Properties predicted by machine learning for materials that may not exist (not first-principles results):

ML-r2SCAN run on InGeSn₂ (space group #162), paired Ge-on-Sn and Sn-on-Ge antisites, charge: 0 finished: energy to exchange two nearby atoms = -0.04 eV
ML-r2SCAN run on Na₂CaMgF₆ (space group #14), paired Mg-on-Ca and Ca-on-Mg antisites, charge: 0 finished: energy to exchange two nearby atoms = 0.13 eV
ML-r2SCAN run on Rh₃IrSn₄ (space group #6), paired Rh-on-Ir and Ir-on-Rh antisites, charge: 0 finished: energy to exchange two nearby atoms = 0.03 eV
ML-r2SCAN run on Gd₅Re₂O₁₂ (space group #12), paired Gd-on-Re and Re-on-Gd antisites, charge: 0 finished: energy to exchange two nearby atoms = 4.72 eV
ML-r2SCAN run on Ta₃Ti₆Pd₂Pt (space group #8), paired Pt-on-Pd and Pd-on-Pt antisites, charge: 0 finished: energy to exchange two nearby atoms = -0.12 eV
ML-r2SCAN+rVV10 run on ordered ZnBeSe₁.₅S₀.₅ (space group #31), paired Zn-on-Be and Be-on-Zn antisites, charge: 0 finished: energy to exchange two nearby atoms = 0.00 eV
ML-r2SCAN run on ordered Zr₁.₈Ti₁.₂Te₀.₄Se₀.₆ (space group #47), paired Se-on-Zr and Zr-on-Se antisites, charge: 0 finished: energy to exchange two nearby atoms = 1.86 eV
ML-r2SCAN run on Pd3Ge4 (space group R-3m), Pd and Ge on each other's sites, charge: 0 finished: energy to exchange two nearby atoms = 1.06 eV
ML-r2SCAN run on V₃Ni₂₀P₆ (space group #225), paired V-on-Ni and Ni-on-V antisites, charge: 0 finished: energy to exchange two nearby atoms = 0.93 eV
ML-r2SCAN+rVV10 run on Bi₄Se₃ (space group #166), paired Bi-on-Se and Se-on-Bi antisites, charge: 0 finished: energy to exchange two nearby atoms = 0.01 eV
ML-r2SCAN run on Ge2Po2Te3 (space group R-3m), Te and Ge on each other's sites, charge: 0 finished: energy to exchange two nearby atoms = 0.78 eV
ML-r2SCAN run on LaTh₃S₄ (space group #12), paired La-on-Th and Th-on-La antisites, charge: 0 finished: energy to exchange two nearby atoms = -0.02 eV